Machine-learning estimates, not calculations

Formula  Symmetry  System  Theory  Remark  Result
polar orthorhombic HfO2  -  P substituting for Hf adjacent to the Mn interstitial  ML-predicted HSE06  -  energy gain upon P_Hf(-1) + Mn_i(-1) → P_Hf–Mn_i(-2) 1.41 eV
In2O3  Ia-3  vacancy-mediated C diffusion, bixbyite, on O's site, paired with a vacancy of O, charge 0  surrogate r2SCAN  -  activation energy for migration 2.11 eV
alpha-quartz SiO2  P3221  nearest-neighbour configuration of the Cr interstitial and the Si vacancy  surrogate HSE06  shallow levels aren't counted  transition level for 0/-1 relative to the VBM 4.23 eV
wurtzite GaN  -  Mn substituting for Ga adjacent to one Se atom in place of a host N atom  ML-predicted HSE06  -  charge-conserving binding energy for Mn_Ga(-1) + Se_N(+1) → Mn_Ga–Se_N(0) 0.87 eV
crystalline InGaZnO4, with Ga and Zn ordered in rows  -  substitutional Ba on the In sublattice next to Zn in place of one Ga atom  ML-HSE06  -  binding energy (positive if they attract) (Ba_In(0) + Zn_Ga(-1) → Ba_In–Zn_Ga(-1)) 0.19 eV
zinc-blende GaAs  F-43m  single Cu atom replacing Ga immediately neighbouring Nb at a site normally held by Ga  estimated HSE06  -  binding energy (positive if they attract) (Cu_Ga(-1) + Nb_Ga(+2) → Cu_Ga–Nb_Ga(+1)) 0.67 eV
hexagonal La2O3  P-3m1  first-neighbour pair formed by Zn occupying one La site and the Mg_La substitutional defect  ML-HSE06  shallow levels aren't counted  (0/-2) level measured from the valence band maximum 1.1 eV
zinc-blende ZnS  -  S_Zn-S_Zn pair  ML-HSE06  shallow levels aren't counted  thermodynamic charge transition level (+1/0) from the valence band 0.66 eV